| compound | method | remark | work of separation [J/m²] |
|---|---|---|---|
| I41/a CaWO4(001) on Fm-3m Pd(111) | ML-r2SCAN+rVV10 | this method failed a lab check | 1.05 |